These calculated values have been blurred a little, so none is exact

[approximate HSE06] theta-Al2O3, V_Al vacancy beside Ga at an Al site (remark: Ga_Al–v_Al(-3) may not be converged): ε(-2/-3) referenced to the valence band edge = 2.68 eV